Rough figures, taken from calculations and perturbed at random

approximate HSE06 predicts that a complex of a N_Ge substitution and a Si atom occupying a Ge site in germanium has a binding energy associated with N_Ge(0) + Si_Ge(0) → N_Ge–Si_Ge(0) of 0.54 eV.

approximate HSE06 gives the first-neighbour pair formed by the F_O substitutional defect and Mg occupying one Hf site in polar orthorhombic HfO2 a charge-conserving binding energy for F_O(-1) + Mg_Hf(-2) → F_O–Mg_Hf(-3) of 0.74 eV.